Surrogate-model predictions

When the oxygen-copper pair (O(i)–Cu(Ga)) in beta-gallium oxide is calculated with ML-predicted HSE06 (remark: shallow levels aren't counted), the transition level above valence band (+2/+1) is 0.49 eV.